These calculated values have been blurred a little, so none is exact

crystal  symmetry  system  theory  remark  result
4H-SiC  -  B on Si's site next to a vacancy of C  approximate HSE06  -  complex binding energy for total charge 0 1.5 eV
α-quartz SiO2  -  Al replacing a Si atom next to a H interstitial  approximate HSE06  Al_Si–H_i(-2) is lower with its parts further apart  binding energy of the pair in charge state -2 -0.65 eV
cubic BN  -  complex of Mg replacing a B atom and a vacancy on the B site  approximate HSE06  Mg_B–v_B can rearrange into a lower defect  -2/-3 ionization level above the VBM 3.11 eV
wurtzite GaN  -  Zn substituting for Ga adjacent to As at a site normally held by N  approximate HSE06  As_N–Zn_Ga(+3) can rearrange into a lower defect; As_N–Zn_Ga can rearrange into a lower defect  transition level above valence band (+3/+1) 0.11 eV
zinc-blende SiGe  F-43m  phosphorus replacing a silicon atom paired with a fluorine atom at an interstitial site, an ordered alloy  approximate HSE06  P_Si(+1) can rearrange into a lower defect; F_i can rearrange into a lower defect  neutral binding energy 1.67 eV
HfO2  Pca21  Si in place of one Hf atom beside C in place of one O atom  approximate HSE06  -  association energy for C_O(+2) + Si_Hf(0) → C_O–Si_Hf(+2) 2.56 eV
InGaZnO4  P2/m  Sn on In's site next to W on In's site, an ordered alloy  approximate HSE06  -  neutral binding energy -0.45 eV
Hf0.5Zr0.5O2 in hafnia's polar orthorhombic form, with Hf and Zr in alternate (001) planes  -  Ga_Hf substitutional defect directly beside Y at a site normally held by Zr  approximate HSE06  Ga_Hf–Y_Zr(-4) can rearrange into a lower defect; some electrons of Ga_Hf–Y_Zr(-4) may be the host's own; the host may rearrange around Ga_Hf–Y_Zr(-4)  depth of the -2/-4 level below the CBM 0.28 eV
fluorite CaF2  -  nearest-neighbour configuration of a vacant Ca site and the H interstitial  approximate HSE06  the host may rearrange around v_Ca–H_i(+1); the host may rearrange around v_Ca(0)  pair binding energy at total charge +1 1.14 eV
α-Al2O3  -  C_O-Ti_Al pair  approximate HSE06  -  E(-1/-2) − E_VBM 6.64 eV
wurtzite AlN  P63mc  nearest-neighbor pair of silicon replacing an aluminum atom and lithium replacing an aluminum atom  approximate HSE06  -  Fermi-level-dependent binding energy at mid-gap 0.69 eV
cubic diamond (C)  -  nearest-neighbour configuration of one H atom in an interstitial position and Sn on the C sublattice  approximate HSE06  -  stabilization energy of the pair in Sn_C(0) + H_i(-1) → Sn_C–H_i(-1) 0.03 eV